LaMgZn5 intermetallic (space group P4/mmm) was studied in ML-DFT (r2SCAN), where its ρ × λ (best axis) equals 12.4 ×10⁻¹⁶ Ω m². the yttrium zinc oxide YZnO3 (space group Pnma) was studied in ML-r2SCAN+U, where its ρ × λ (best axis) equals 22.8 ×10⁻¹⁶ Ω m².